Estimates, from a fitted model

# ML-estimated bulk modulus B [GPa]; ML-estimated room-temperature thermal conductivity [W/mK]
Ti6SiOsC4 | 200, 12.8
Ce6Cd11Pt | 59, 1.37
Mo2FePdSn2 (I-42d) | 160, 4.01
SrEuFe4As4 | 59, 2.18
BaCo | 20, 2.07
Hf2O7Sm2 | 180, 1.96
MnHgO3 | 160, 2.90
Ca3Mn0.91Ni1.09O6 | 140, 2.30